Estimates, from a fitted model

ML-estimated characteristic Debye temperature [K]
VNiS = 406
Zr3Sn0.1Ge0.9 = 284
Ta7Mg6B8 = 489
BaCRh3 = 251
Ti3AgC2 = 519
VP0.6Si0.4 = 595
CuLa2Se4 = 236
Al2Si2Ni3Ge6O22 = 531